Estimates, from a fitted model

For each compound: ML-estimated atomic volume [Å³]; ML-estimated total thermal conductivity [W/(m K)]; ML-estimated highest zone-centre phonon frequency [wavenumbers]; ML-estimated enthalpy of formation [eV atom⁻¹]
DyS0.8Se0.2O4F is 13.6 2.0 1281 -2.69
KEu(MoO₄)₂ is 15.1 2.8 938 -2.53
TaPtP is 14.8 7.0 417 -0.75
Sn₀.₉₆Ge₀.₀₄S is 24 1.2 285 -0.51
LaTbO₃ is 15.4 2.2 592 -3.81
Gd₆CdBiBrO₁₁ is 15.9 1.4 618 -3.10
CuBiFeS₃ is 20 1.0 348 -0.46
AuYb2InGe2 is 22 7.9 213 -0.70
CsCdGeAs₂ is 29 1.1 270 -0.38
DyRu2Ni2 is 15.3 20 290 -0.24
KFeAs2O7 (P21/c) is 14.1 3.3 972 -1.67
NaEu2H3O is 15.1 2.8 991 -1.26
Ni₂VBi is 14.8 11 232 -0.10
ErAgTe2 is 29 0.9 156 -0.99
TbSiIr₃ is 16.1 10 378 -0.82
Sr₃SbAs (Pmmn, orthorhombic) is 35 1.2 173 -1.19
Eu₂NI is 27 1.9 288 -1.51
Na₂CoSn₂C₆O₁₂ is 15.1 1.9 1704 -1.36
SiCa₄H₈Cl₄ is 15.1 1.6 1664 -1.21
KNi₁.₆Cu₀.₄S₂ is 18.7 2.2 374 -0.73
La₄Re₂O₁₁ is 13.9 2.9 775 -2.99
PdS2Cl6 is 26 2.1 518 -0.43
Cu₂TeSeS₇ is 22 1.3 438 -0.10
Cr₂CS is 11.0 7.7 660 -0.45
NaLuSb₂H₂O₈ is 11.2 2.2 1736 -2.02
Mn₁.₆Cu₀.₄TiPt is 14.5 11 288 -0.52
CuH₇C₅SISb₂ is 15.1 1.5 2996 0.06
Re₃Sr₆O₆H₀.₆F₁₀.₄ is 14.5 1.6 1124 -3.09
RhBr3 is 26 2.0 247 -0.59
Ba8Re2Te3O24 is 14.7 1.4 845 -2.39
Zr₂Ge is 19.8 28 267 -0.84
Nd₂Re₃B₇ is 11.8 14 815 -0.53